Task: estimate the ML-r2SCAN result for La2Y3In (space group Cmmm).
Answer: plasma frequency 2.52 eV

Task: estimate the ML-r2SCAN result for orthorhombic Er₂Ce₃Si₅Ge₅ (space group Pnma).
Answer: plasma frequency 2.21 eV

Task: estimate the ML-r2SCAN result for monoclinic Ga₆UTh₂Ba₃ (space group C2/m).
Answer: plasma frequency 2.06 eV

Q: What does ML-r2SCAN give for BaRhHgGa (space group R3m)?
A: The plasma frequency is 4.23 eV.

Task: estimate the ML-r2SCAN result for monoclinic CoFeAs₂ (space group P2₁/m).
Answer: plasma frequency 2.48 eV

Q: What does ML-r2SCAN give for monoclinic V₂Ti₂C₃ (space group C2/m)?
A: The plasma frequency is 3.29 eV.

Task: estimate the ML-r2SCAN result for Dy3ScZn5GaRh3 (space group P-6m2).
Answer: plasma frequency 3.82 eV

Q: What does ML-r2SCAN give for rhombohedral HfV₃Ta₂ (space group R-3m)?
A: The plasma frequency is 3.23 eV.

Task: estimate the ML-r2SCAN result for trigonal Zn₄Ga₇AsPt₂₀ (space group P3m1).
Answer: plasma frequency 3.50 eV

Q: What does ML-r2SCAN give for orthorhombic Au₉Sc₂MgY₂ (space group C222)?
A: The plasma frequency is 4.09 eV.

Q: What does ML-r2SCAN give for orthorhombic GaCu₂Ca₃ (space group Cmmm)?
A: The plasma frequency is 4.95 eV.

Q: What does ML-r2SCAN give for monoclinic Ag₂Nb₂Zr₄Y₅La₃ (space group C2/m)?
A: The plasma frequency is 2.11 eV.